Values estimated by a neural network (not first-principles results):

La3Rh4Sn4 (space group I-43m) by ML-r²SCAN => K_0 104 GPa
K3La(BO3)2 (space group Pnnm) by ML-r2SCANh (remark: without LO-TO splitting) => highest Γ-point phonon frequency 1336 cm-1
single-layer GaTe in contact with ZrSiS by ML-r2SCAN+rVV10 => unrelaxed work of separation W_sep 0.3 J/m^2
Pb2NiWO6 (space group Pnma) by ML-r²SCAN => predicted band gap 2.2 eV
Al26.2Si14.1O44.2N15.5 glass by ML-r²SCAN (remark: a learned potential made the glass) => predicted band gap including tail states 3.4 eV
ScGeSi (space group Fdd2), (113) surface by an ML model of the study of adsorption in HSE06+D4 (starting from r2SCAN+rVV10's structures) => ΔE_ads(HCOO) at the HSE06-D4 level -2.9 eV
ZrIr2/4H-SiC(0001) by ML-r²SCAN => interface energy per unit area 1.2 J/m^2
Im-3m Na(111)/I41/amd ThCl4(101) by ML-r2SCAN+rVV10 with HSE06 band edges (remark: this method failed a lab check) => Schottky barrier to the conduction band 0.4 eV